# Surrogate-model predictions for real and hypothetical materials (not calculations)

AlRh2Zn (space group Pmma) | ML-DFT-r2SCAN | volume: 13.3 Å^3/atom